Formula; Symmetry; System; Theory; Remark; Result
amorphous zirconium silicon zinc oxide (Si/(Zr+Si+Zn) = 0.31, Zn/(Zr+Si+Zn) = 0.06); -; -; ML-r2SCAN+rVV10; a learned potential made the glass; E-modulus 110 GPa
MnIr₅; P6̄2m; (0001) surface plane; ML-DFT-r2SCAN; -; E_ads(H) from r2SCAN -0.61 eV
Li₃Y(LaO₃)₂; P2₁/c; at 300 K; ML-DFT-r2SCAN; -; kL (no isotope scattering) 2.05 W/(m·K)
Sc₇MoN₈; P4/mmm; -; ML-DFT-PBEsol; -; predicted band gap 0.00 eV
amorphous germanium scandium tantalum oxide (Sc/(Ge+Sc+Ta) = 0.31, Ta/(Ge+Sc+Ta) = 0.14); -; -; ML-DFT-r2SCAN; a learned potential made the glass; energy of formation (E_form) -2.64 eV per atom
Au(111) on KCl(110) (rock salt structure); -; -; ML-r2SCAN+rVV10; this method failed a lab check; work of separation W_sep 0.41 J m-2
Zr₂Al₃Cr₂Ag₉; P3̄m1; -; ML-DFT-r2SCAN; -; formation energy from the elements -0.05 eV per atom
AgZn₂InSe₄; I4̄2m; vacancy on the indium sublattice (VIn); ML-DFT-HSE06; further charges may be stable; (+1/0) donor level above the valence band 0.48 eV
Mg₃SnP₂Se₂; Pmn2₁; -; ML-r2SCAN+rVV10; -; mh 0.87 m_0
amorphous silicon calcium titanium oxide (Ca/(Si+Ca+Ti) = 0.2, Ti/(Si+Ca+Ti) = 0.14); -; -; ML-DFT-r2SCAN; a learned potential made the glass; low-frequency dielectric constant 7.04
Ca5Au2 on InP(001); -; -; ML-DFT-r2SCAN; -; interface energy per unit area -1.35 J m-2
Ba₂Gd₄Pd₂WO₁₃; P4/mbm; -; ML-DFT-r2SCAN; -; mh 3.8 m_0